Rough figures, taken from calculations and perturbed at random.

For the dopant segregation energy (interface minus Ge bulk) for the Si₀.₅Ge₀.₅/Ge(001) heterojunction with H incorporated interstitially at the interface (0.78 × 10¹⁴ atoms per square centimeter) (remark: the alloy is an ordered stand-in), the approximate r2SCAN meta-GGA value is about -0.21 eV.
[approximate HSE06 hybrid DFT] The energy of segregation to the interface from within Si₀.₅Ge₀.₅ for the Si₀.₅Ge₀.₅/Si(001) heterostructure with an interfacial Ge or Si atom replaced by Al (1.69 × 10¹⁴ atoms per square centimeter) (remark: the alloy is an ordered stand-in) is 0.15 eV.
[approximate r2SCAN meta-GGA] The energy of segregation to the interface from within Si₀.₇₅Ge₀.₂₅ for Se substituting for Ge or Si at the Si/Si₀.₇₅Ge₀.₂₅(001) interface (0.83 × 10¹⁴ atoms per square centimeter) (remark: the alloy is an ordered stand-in) is 0.1 eV.
Density functional theory with approximate HSE06 hybrid DFT puts the dopant segregation energy (interface minus Si bulk) for substitutional P on Ge or Si sites at the Ge/Si(111) interface (1.95 × 10¹⁴ atoms per square centimeter) at about 0.03 eV.
